Predictions of a model fitted to DFT for known or invented materials (not simulated directly)

With ML-r²SCAN+rVV10, we obtain for Al2VCl8 [C2/c] a hole mass of 48 m_e. Calculations on Sc7AsP2Se6 [C2/m] with ML-DFT-r2SCAN yield a plasma frequency of 1.23 eV.